Machine-learning estimates, not calculations

BaNb7O9 (001) (P4/mmm) with a Pd2Ge (10-10) (P-62m) overlayer by ML-estimated r²SCAN+rVV10 → work of interfacial separation 1.4 J/m2
Fm-3m Rh(111) on Pm-3m TiRu(110) by ML-estimated r²SCAN+rVV10 → work of interfacial separation 5.37 J/m2
SrS (100) (Fm-3m) with a GeTe (110) (Fm-3m) overlayer by ML-estimated r²SCAN+rVV10 → work of interfacial separation 0.39 J/m2
ZnPtF6 (01-12) (R-3) with an YTaO4 (001) (P2/c) overlayer by ML-estimated r²SCAN+rVV10 → work of interfacial separation 1.08 J/m2
Cu2ZnGeTe4 (001) (I-4) with a KGa3 (112) (I-4m2) overlayer by ML-estimated r²SCAN+rVV10 → work of interfacial separation 1.2 J/m2
R-3m PtTe(0001) on Cmcm Nb2B3(111) by ML-estimated r²SCAN+rVV10 → work of interfacial separation 1.31 J/m2
P6/mmm YGa2(11-20) on Cmce P(010) by ML-estimated r²SCAN+rVV10 (remark: this method failed a lab check: work of separation) → work of interfacial separation 0.8 J/m2
Sb2S3 (100) (Pnma) with an AlP (110) (F-43m) overlayer by ML-estimated r²SCAN+rVV10 → work of interfacial separation 0.49 J/m2
P6/mmm NbB2(0001) on R-3m NaTmS2(10-14) by ML-estimated r²SCAN+rVV10 (remark: this method failed a lab check: work of separation) → work of interfacial separation 1.97 J/m2
AlF3 (10-11) (R-3c) with a CuAu3 (111) (Pm-3m) overlayer by ML-estimated r²SCAN+rVV10 (remark: this method failed a lab check: work of separation) → work of interfacial separation 0.34 J/m2
Fm-3m ScAs(100) on Pm-3m HoTl(111) by ML-estimated r²SCAN+rVV10 → work of interfacial separation 1.37 J/m2
MgAu (110) (Pm-3m) with a La (0001) (P63/mmc) overlayer by ML-estimated r²SCAN+rVV10 → work of interfacial separation 2.01 J/m2